Estimates, from a fitted model

Columns: ML-estimated bandgap [electron volts]; ML-estimated highest zone-center phonon frequency [cm-1]; ML-estimated thermal conductivity κ [W/(cm K)]; ML-estimated polycrystalline bulk modulus [GPa]
CoAl₁.₆B₀.₄O₄ = 3.76 1031 0.0497 196
TlSiAg₂AsS₅ = 2.32 544 0.00315 35.5
KSb(TeO₄)₂ = 3.20 855 0.0226 67
SrZnSi₂O₆ = 6.25 1073 0.0288 99
K₀.₆Rb₀.₄SbSn [P6₃mc] = 0.53 184 0.0114 24.6
Mg₀.₅Cd₀.₅S [F-43m] = 3.51 335 0.062 60
SiSe₁.₆S₀.₄ = 2.18 542 0.0358 13.7
MnNbS₂ = 0.81 369 0.066 96
TeBr₄ = 2.41 226 0.0054 10.4
Ba₀.₇₅Cr₀.₂₅Cu₂I₄ = 2.10 213 0.0056 19.4
InGaTe₃ = 1.06 231 0.0093 27.8
MgGe₀.₉₆Si₀.₀₄O₃ = 5.83 777 0.083 185
SrPd(BrO₃)₄ = 2.23 876 0.0155 24.0
PrOBiS₂ [P4/nmm] = 1.02 445 0.0183 69
CsPbI0.9Br2.1 [Pnma] = 2.21 138 0.00234 14.4
Na₂ZnO₂ = 3.45 575 0.0448 62
Sr₀.₆₂Hg₀.₃₈CO₃ = 4.13 1533 0.0127 66
In2SnTe3 = 0.46 133 0.0057 31.2
ZnAl4As4S = 2.20 427 0.117 72
BTeCl = 2.70 981 0.0397 14.7
Te₂Br₀.₂₅I₀.₇₅ = 0.93 186 0.0071 20.6
Cs7Lu4Te8 = 1.87 158 0.0095 18.2
Mg2C = 1.62 405 0.203 98
RbY₂AsS₇ = 2.48 454 0.0106 32.7